Compound & Functional & Remark & Separation work [J m-2] \\
\hline
SrRuO3(010)/BiOF(001) junction & ML-r2SCAN+rVV10 & this method failed a lab check & 1.38 \\